Rough figures, taken from calculations and perturbed at random.

Result for a vertical MoSe$_{2}$/BiClTe heterostructure of monolayers (remark: this method failed a lab check: barrier for holes), approximate r2SCAN+rVV10 with HSE06 band edges level, hole barrier from the lower sheet into the upper: -0.1 eV.
Using approximate r2SCAN+rVV10 with HSE06 band edges, we find that the hole barrier from the lower sheet into the upper for BiTeI on InSe (remark: this method failed a lab check: barrier for holes) is -0.06 eV.
With the approximate r2SCAN+rVV10 with HSE06 band edges functional, the hole barrier from the lower sheet into the upper for a vertical antimonene/PtTe$_{2}$ heterostructure of monolayers (remark: this method failed a lab check: barrier for holes) works out to 0.3 eV.
We report the approximate r2SCAN+rVV10 with HSE06 band edges hole barrier from the lower sheet into the upper for BiI3 on In2Se3-tet (remark: this method failed a lab check: barrier for holes) as about 1.1 eV.
The entry for SnSb2Te4 on Sb2Te2Se (remark: this method failed a lab check: barrier for holes) records the approximate r2SCAN+rVV10 with HSE06 band edges hole barrier from the lower sheet into the upper as -0.74 eV.
According to approximate r2SCAN+rVV10 with HSE06 band edges, the hole barrier from the lower sheet into the upper for a vertical Sb$_{2}$Te$_{3}$/InSe heterostructure of monolayers (remark: this method failed a lab check: barrier for holes) equals about -1.18 eV.
The approximate r2SCAN+rVV10 with HSE06 band edges number for the hole barrier from the lower sheet into the upper of a vertical BiBrTe/BiOBr heterostructure of monolayers (remark: this method failed a lab check: barrier for holes) is about -1.94 eV.
Evaluating the hole barrier from the lower sheet into the upper for a vertical BiOI/HfNCl heterostructure of monolayers (remark: this method failed a lab check: barrier for holes) with approximate r2SCAN+rVV10 with HSE06 band edges gives about -0.78 eV.
In approximate r2SCAN+rVV10 with HSE06 band edges, the hole barrier from the lower sheet into the upper associated with MoS2 on MgPSe3 (remark: this method failed a lab check: barrier for holes) is about -0.28 eV.
Question: For a vertical MgPSe$_{3}$/WSe$_{2}$ heterostructure of monolayers (remark: this method failed a lab check: barrier for holes), what is the hole barrier from the lower sheet into the upper in approximate r2SCAN+rVV10 with HSE06 band edges? Answer: 1.19 eV.
The hole barrier from the lower sheet into the upper for HfS3 on Bi2Te2S (remark: this method failed a lab check: barrier for holes), according to approximate r2SCAN+rVV10 with HSE06 band edges, is 0.9 eV.
System: a vertical MoSeS/Mo$_{0.75}$W$_{0.25}$S$_{2}$ heterostructure of monolayers (remark: this method failed a lab check: barrier for holes); functional: approximate r2SCAN+rVV10 with HSE06 band edges; hole barrier from the lower sheet into the upper: about -0.2 eV.
